ML estimates

[ML-r2SCAN] Ir5Au4In(211) surface (P4/m): surface energy = 1.4 J/m2
[ML-r2SCAN] Li5AlB2O7 (C2/m), at 300 K: isotopically pure lattice thermal conductivity = 7 W/(m K)
[ML-r²SCAN and HSE06] AlHfVO6 (Cm): static dielectric constant = 21
[ML-r²SCAN+rVV10] trigonal Li2CeN2 (0001)/tetragonal InGaP2 (001) [zincblende (100)] (remark: this method failed a lab check): work of separation = 1.3 J/m²
[ML-r2SCAN] KNa7(O2)4 (P-3m1): shear modulus = 29 GPa
[ML-r²SCAN+rVV10] Pa3Tl4SbO12 (P-1): bulk modulus = 78 GPa
[ML-r²SCAN+rVV10] SrSnTeSe (Pmm2): static dielectric constant = 70
[ML-r2SCAN] Nb (niobium) (I4_1/amd), dilute Ti dopant: heat of solution from its element = 0.2 eV
[ML-r²SCAN+rVV10 with HSE06 band edges] tetragonal Cu2ZnSnSe4 (100)/tetragonal HfO2 (001): valence offset (film less substrate) = 3.7 eV
[ML-r²SCAN with hybrid band edges] interface between a-Ta0.5Tm0.5O1.71N0.19 and GaN (remark: a learned potential made the glass; this method failed a lab check; 4f levels left out): electron barrier = 1.3 eV
[ML-r2SCAN] Tb6In2As3N3 (Pccm): shear modulus = 49 GPa
[ML-r²SCAN with HSE06 band edges] SrCuScSe3 (P2_1/m), Mn dopant on a Sc site (MnSc) (remark: further charges may be stable): transition level above valence band (+1/0) = 0.2 eV
[ML-HSE06] BaBiS2Cl(010) surface (Cmcm), from the bulk band edges: ionization potential = 6.2 eV
[ML-r2SCAN] La2NiPt3P4 (P-4m2): predicted band gap = 0.0 eV
[ML-r²SCAN+rVV10] AmAs (Fm-3m), (100) surface: work function = 4.1 eV
[ML-r²SCAN+rVV10] P63/mmc PtSb(10-11) on Pnma TiB(001) (remark: this method failed a lab check): work of separation = 3.7 J/m²